Surrogate-model predictions

Within surrogate r2SCAN+rVV10, tantalum hemicarbide (01-11) [P-3m1]/aluminum(111) [Fm-3m] is found to have an ideal work of separation of 3 J m-2. Nb₄AlC₃(0001) [P6₃/mmc]/iridium monosilicide (101) [Pnma] was studied in surrogate r2SCAN+rVV10, where its ideal work of separation equals 4.5 J m-2.